These calculated values have been blurred a little, so none is exact.

Within the approximate DFT (r2SCAN) approximation, the binding energy E_b ((Mg_Si–O_N)^{0} from Mg_Si^{-1} + O_N^{+1}, energy cost of separating the pair) for Mg on Si's site next to O on N's site in beta-Si3N4 (P63/m) takes the value 2.30 eV.
Question: For the In–Sb complex (In_Ge–Sb_Ge) in Ge (germanium), what is the binding energy E_b (E_F at the VBM, energy cost of separating the pair) in approximate hybrid DFT (HSE06)? Answer: 0.5 eV.
Approximate DFT (r2SCAN) | the Mg–N complex (Mg_In–N_O) in bixbyite diindium trioxide (Ia-3) | binding energy E_b ((Mg_In–N_O)^{+1} from Mg_In^{-1} + N_O^{+2}, energy cost of separating the pair) | about 1.68 eV
As for the Ga–H complex (Ga_Ge–H_i) in Ge (germanium), the binding energy E_b (E_F at midgap, energy cost of separating the pair) with approximate hybrid DFT (HSE06) comes out at 0.60 eV.
This section concerns the C–vacancy complex (C_N–V_N) in GaN (gallium mononitride), whose binding energy E_b ((C_N–V_N)^{0} from C_N^{-1} + V_N^{+1}, energy cost of separating the pair) in approximate hybrid DFT (HSE06) is about 0.6 eV.
Entry for the N–vacancy complex (N_O–V_O) in ordered Hf0.5Zr0.5O2 (Pc, long-range-ordered alloy) (remark: a level of N_O–v_O may be missing): approximate hybrid DFT (HSE06) binding energy E_b (E_F at midgap, energy cost of separating the pair) = about 0.7 eV.
The predicted binding energy E_b (Fermi level at the host's own trapped hole's level, energy cost of separating the pair) for the Al–P complex (Al_Ge–P_Ge) in hexagonal germanium(IV) oxide, using approximate hybrid DFT (HSE06), is about -0.12 eV.
For the binding energy E_b ((Al_In–Ga_In)^{0} from Al_In^{0} + Ga_In^{0}, energy cost of separating the pair) of the Al–Ga complex (Al_In–Ga_In) in c-diindium trioxide, approximate DFT (r2SCAN) yields -0.73 eV.
The short answer is that the approximate hybrid DFT (HSE06) binding energy E_b ((B_Be–V_Be)^{+2} from B_Be^{+1} + V_Be^{+1}, energy cost of separating the pair) for the B–vacancy complex (B_Be–V_Be) in bromellite (beryllium monoxide) is -0.4 eV.
The approximate PBE0 number for the binding energy E_b ((Ga_Zr–Hf_Zr)^{+1} from Ga_Zr^{+1} + Hf_Zr^{0}, energy cost of separating the pair) of the Ga–Hf complex (Ga_Zr–Hf_Zr) in m-zirconium(IV) oxide (remark: the host may rearrange around Ga_Zr–Hf_Zr(+1); the host may rearrange around Ga_Zr(+1)) is about -0.1 eV.
The approximate hybrid DFT (HSE06) prediction for the binding energy E_b (E_F at midgap, energy cost of separating the pair) of Cl on O's site next to S on O's site in β-Ga2O3 (C2/m) is -0.4 eV.
Based on approximate hybrid DFT (HSE06), the binding energy E_b ((La_Hf–Sc_Hf)^{+1} from La_Hf^{+1} + Sc_Hf^{0}, energy cost of separating the pair) for the La–Sc complex (La_Hf–Sc_Hf) in ferroelectric orthorhombic hafnium(IV) oxide (remark: the host may rearrange around La_Hf–Sc_Hf(+1); the host may rearrange around La_Hf(+1)) is estimated at 0.91 eV.
The binding energy E_b ((Sr_Hf–Ti_Hf)^{-4} from Sr_Hf^{-2} + Ti_Hf^{-2}, energy cost of separating the pair) for the Sr–Ti complex (Sr_Hf–Ti_Hf) in polar orthorhombic hafnium(IV) oxide (Pca2_1), according to approximate PBE0, is about -0.72 eV.
